Estimates, from a fitted model

For each compound: ML-estimated band-gap energy [eV]; ML-estimated bulk modulus K [GPa]; ML-estimated thermal conductivity [W/(m K)]
NaCdPS4 3.18, 27.3, 1.25
K2CuH6C2O9 3.53, 28.5, 1.63
Sr2GdInTe5 1.39, 33.1, 0.70
Be0.3Ca0.7O 6.65, 113, 6.8
Ba0.74Ni0.26LiF3 5.74, 62, 1.95
Ga2.99In0.01SiAg3Te8 1.25, 35.3, 0.65
RbNa2FeO3 2.58, 55, 1.83
SrIn2SiS6 2.98, 39.6, 0.82